Predictions of a model fitted to DFT for materials that may not exist (not calculations)

Calculations on amorphous Cu40Zr25Hf24Al11 oxide with ML-r2SCAN+rVV10 (remark: a learned potential made the glass) yield a tensile modulus of 119 GPa.
With ML-r2SCAN+rVV10, we obtain for melt-quenched amorphous Hf0.59La0.32Sr0.09O1.548N0.135 (remark: a learned potential made the glass) a tensile modulus of 107 GPa.
Calculations on amorphous Sb30Ge29Se41 with ML-r2SCAN+rVV10 (remark: a learned potential made the glass) yield a tensile modulus of 28.5 GPa.
Calculations on melt-quenched amorphous Si0.74B0.26O1.36N0.34 with ML-r2SCAN+rVV10 (remark: a learned potential made the glass) yield a tensile modulus of 77 GPa.
Calculations on amorphous Ni48Au45P7 with ML-r2SCAN (remark: a learned potential made the glass; the modulus is about 15% above a fully relaxed glass's) yield a tensile modulus of 77 GPa.
With ML-r2SCAN+rVV10, we obtain for amorphous Ga59Sn24Al17 oxide (remark: a learned potential made the glass) a tensile modulus of 131 GPa.
With ML-r2SCAN+rVV10, we obtain for amorphous La86Ni14 oxynitride with 42% N (remark: a learned potential made the glass) a tensile modulus of 69 GPa.
With ML-r2SCAN+rVV10, we obtain for melt-quenched amorphous 40MgO-38.8SiO2-15.8Al2O3-5.5B2O3 (mol%) (remark: a learned potential made the glass) a tensile modulus of 97 GPa.